1. Mn2NiSi [I-4m2, #119]: ML-r2SCAN meta-GGA G-modulus 73 GPa
2. NaAgXeO2 [P21/c]: ML-r2SCAN meta-GGA G-modulus 13.0 GPa
3. Y4TlS2 [Cmcm, #63]: ML-r2SCAN meta-GGA G-modulus 39.2 GPa
4. Sr8As5S [I-4, #82]: ML-r2SCAN+rVV10 G-modulus 24.5 GPa
5. K3Sm3Ga2Sb2Mo6O30 [P212121, #19]: ML-r2SCAN meta-GGA G-modulus 25.2 GPa
6. Hf21NpZn17Co7Rh4 [P1, #1]: ML-r2SCAN meta-GGA G-modulus 61 GPa
7. Sr3In12Sn6Ir2 [R3m]: ML-r2SCAN+rVV10 G-modulus 24.8 GPa
8. Pd3ScGa8 [P21, #4]: ML-r2SCAN+rVV10 G-modulus 50 GPa
9. Zr2SiO6 [C2/c, #15]: ML-r2SCAN+U G-modulus 73 GPa
10. Sc16Se8S3N8O [C2/m]: ML-r2SCAN meta-GGA G-modulus 62 GPa
11. ZrNi4B [P6/mmm, #191]: ML-r2SCAN meta-GGA G-modulus 95 GPa
12. Ta9InSn2S8 [Immm]: ML-r2SCAN meta-GGA G-modulus 37.1 GPa
13. BeV2O6 [P-1, #2]: ML-r2SCAN+U G-modulus 28.4 GPa
14. PbCd(PO4)2 [C2/m, #12]: ML-r2SCAN+U G-modulus 42.3 GPa
15. PdZrF6 [P-31c, #163]: ML-r2SCAN meta-GGA G-modulus 17.7 GPa
16. TaGa12 [Im-3m, #229]: ML-r2SCAN meta-GGA G-modulus 37.9 GPa